{"compound": "NbWCl3OF4", "space_group": "Cm", "method": "ML-r²SCAN+rVV10", "tensile modulus [GPa]": 33.7}
{"compound": "Ba6Mg9AlAg2", "space_group": "R-3m", "method": "ML-DFT (r2SCAN)", "tensile modulus [GPa]": 30.8}
{"compound": "EuMo2S7F", "space_group": "P2/c", "method": "ML-DFT (r2SCAN)", "tensile modulus [GPa]": 47.1}
{"compound": "AuPd6Al2", "space_group": "P63/mcm", "method": "ML-DFT (r2SCAN)", "tensile modulus [GPa]": 124}